A fitted model's guesses for known or invented materials (not first-principles results):

* 4H SiC(112̄0) with an Y₆WO₁₂(011̄2) (R3̄) overlayer: ML-r2SCAN+rVV10 (remark: this method failed a lab check) W_sep 1.9 J/m²
* P-3m1 HfSe2(0001) on I4/mmm La2O2Te(103), fit 4: ML-r2SCAN+rVV10 (remark: this method failed a lab check) W_sep 0.5 J/m²
* R3m NiS(10-11) on C2/m NbAs2(001): ML-r2SCAN+rVV10 (remark: this method failed a lab check) W_sep 2.4 J/m²
* Ba₂TiO₄(101̄) (P2₁/c) with a Gd₃NbO₇(010) (Cmcm) overlayer: ML-r2SCAN+rVV10 (remark: this method failed a lab check) W_sep 1.5 J/m²
* P-6m2 NbN(10-11) on Fm-3m SrSe(100): ML-r2SCAN+rVV10 (remark: this method failed a lab check) W_sep 1.3 J/m²
* GeO₂(110) (P4₂/mnm) with a ZrO₂(100) (P4₂/nmc) overlayer: ML-r2SCAN+rVV10 (remark: this method failed a lab check) W_sep 1.3 J/m²
* Pna21 ZnGeN2(100) on F-43m AlSb(100): ML-r2SCAN+rVV10 (remark: this method failed a lab check) W_sep 1.9 J/m²
* 4H SiC(11-20) on P63mc CdSe(10-10): ML-r2SCAN+rVV10 (remark: this method failed a lab check) W_sep 0.9 J/m²
* GaF₃(0001) (R3̄c) with a LaPt₂(100) (Fd3̄m) overlayer: ML-r2SCAN+rVV10 (remark: this method failed a lab check) W_sep 2.9 J/m²
* Ba₂ZnN₂(110) (I4/mmm) with a MnIr(112) (P4/mmm) overlayer: ML-r2SCAN+rVV10 (remark: this method failed a lab check) W_sep 2.2 J/m²
* SnF₄(001) (I4/mmm) with an InSe(0001) (R3m) overlayer: ML-r2SCAN+rVV10 (remark: this method failed a lab check) W_sep 0.2 J/m²
* GaN(101̄0) (P6₃mc) with a PrOI(001) (P4/nmm) overlayer: ML-r2SCAN+rVV10 (remark: this method failed a lab check) W_sep 0.3 J/m²
* MoO₃(100) (Pnma) with a Mo₅Ge₃(101) (I4/mcm) overlayer: ML-r2SCAN+rVV10 (remark: this method failed a lab check) W_sep 1.8 J/m²
* Fm-3m Pt(100) on Pnnm Bi2O2S(011): ML-r2SCAN+rVV10 (remark: this method failed a lab check) W_sep 1.6 J/m²
* LaGa₂(101̄1) (P6/mmm) with a BiTi₈O₇(010) (Cmmm) overlayer, lattice match 4: ML-r2SCAN+rVV10 (remark: this method failed a lab check) W_sep 1.5 J/m²
* Ni₂In₃(011̄1) (P3̄m1) with a Ga(111) (Cmce) overlayer: ML-r2SCAN+rVV10 (remark: this method failed a lab check) W_sep 1.9 J/m²
* InGaN₂(100) (Pmc2₁) [wurtzite (11-20)] with a TiSe₂(0001) (P3̄m1) overlayer: ML-r2SCAN+rVV10 (remark: this method failed a lab check) W_sep 0.5 J/m²
* BaAg₅(0001) (P6/mmm) with a PtSi(100) (Pnma) overlayer: ML-r2SCAN+rVV10 (remark: this method failed a lab check) W_sep 2.4 J/m²
* R-3c InF3(01-12) on Pn-3m Cu2O(110): ML-r2SCAN+rVV10 (remark: this method failed a lab check) W_sep 0.9 J/m²
* As₂SO₆(001) (P2₁2₁2) with an Ir₃Ge₇(110) (Im3̄m) overlayer: ML-r2SCAN+rVV10 (remark: this method failed a lab check) W_sep 0.4 J/m²
* P-6m2 TaN(11-20) on P6/mmm ZrB2(0001): ML-r2SCAN+rVV10 (remark: this method failed a lab check) W_sep 4.9 J/m²
* AlGa₃N₄(010) (Cm) [wurtzite (11-20)] with a MoP(0001) (P6̄m2) overlayer: ML-r2SCAN+rVV10 (remark: this method failed a lab check) W_sep 3.1 J/m²
* CdCl₂(0001) (R3̄m) with a LaSn₃(110) (Pm3̄m) overlayer: ML-r2SCAN+rVV10 (remark: this method failed a lab check) W_sep 0.4 J/m²
* BaO₂(001) (I4/mmm) with an AgAlSe₂(110) (I4̄2d) overlayer: ML-r2SCAN+rVV10 (remark: this method failed a lab check) W_sep 0.5 J/m²